These calculated values have been blurred a little, so none is exact.

Within the approximate r²SCAN approximation, the binding energy of the complex (energy released on pairing) for (B(Si)–Sn(Si))^{+1} formed from B(Si)^{+1} + Sn(Si)^{0} for a B–Sn defect pair (B(Si)–Sn(Si)) in quartz (SiO2) (P3221) (remark: the host may rearrange around B_Si–Sn_Si(+1)) takes the value about 0.33 eV.
Approximate r²SCAN+rVV10 with HSE06 band edges ΔEc (TiPtGe relative to Lu2Sn2O7) for the cubic TiPtGe(110)/cubic Lu2Sn2O7(110) heterojunction: about 0.37 eV.
Density functional theory with approximate r²SCAN puts the lowest site segregation energy ΔE_seg for Y in hcp Co at 650 K at about -1.2 eV.
Approximate r²SCAN+rVV10 with HSE06 band edges | C2/c Y2SiO5(11-1) on I4122 CdAs2(100) | ΔEc (Y2SiO5 relative to CdAs2) | 2.5 eV
Modelling As- or P-site Se at the In0.5Ga0.5As-on-InP(001) interface (1.43×10¹⁴/cm²) with approximate HSE06, one finds that the impurity transfer energy from bulk InP to bulk In0.5Ga0.5As is -0.01 eV.
Method: approximate r²SCAN; property: grain boundary segregation free energy; structure: the Pd(Si) alloy at 400 K; value: -1.35 eV.
For the binding energy of the complex (energy released on pairing) for (Mg(Zr)–Mg(Zr))^{0} formed from Mg(Zr)^{0} + Mg(Zr)^{0} of a Mg–Mg defect pair (Mg(Zr)–Mg(Zr)) in monoclinic ZrO2 (remark: the host may rearrange around Mg_Zr–Mg_Zr(0)), approximate r²SCAN yields 1.09 eV.
Approximate r²SCAN puts the interfacial segregation energy relative to bulk GaAs for an interstitial hydrogen atom at the interface of AlAs grown on (001)-oriented GaAs (1.56×10¹⁴/cm²) (remark: a nearly equal site gives another shift) at about -0.03 eV.
According to approximate r²SCAN, the binding energy of the complex (energy released on pairing) for (C(N)–O(N))^{0} formed from C(N)^{-1} + O(N)^{+1} for a C–O defect pair (C(N)–O(N)) in c-BN equals 0.81 eV.
With the approximate r²SCAN functional, the energy relative to the main interface site (Ga site, third atomic layer of GaAs) for B in place of Al or Ga at the interface of Al0.25Ga0.75As on GaAs(001) (1.56×10¹⁴ per cm²) works out to -0.01 eV.
The approximate r²SCAN migration energy (Em) for three-dimensional transport for migration of the As interstitial in Ge (singly positive) is 0.4 eV.
The value we adopt for the approximate HSE06 impurity transfer energy from bulk InP to bulk In0.5Al0.5As of Al- or In-site Mg at the In0.5Al0.5As-on-InP(001) interface (1.43×10¹⁴/cm²) is -0.13 eV.
Checked the approximate r²SCAN+rVV10 interface separation energy for a film of hexagonal Ti3Al(10-10) on cubic NbC(100) and got about 3.2 J m-2.
Within approximate PBE0, the trap level Et − Ev (+1/0) for Al on Zn's site next to a vacancy of Zn in wurtzite ZnO (P63mc) comes to about 1.10 eV.
The energy barrier for migration within the (0 0 1) plane that approximate HSE06 assigns to He migration by the interstitial mechanism in La2O3 (P-3m1, hexagonal, charge 0) (remark: The lowest form's or the saddle's largest moves, in the smaller cell and then in HSE06, add up to over 0.8 Å, so HSE06's value is less sure) is 0.8 eV.
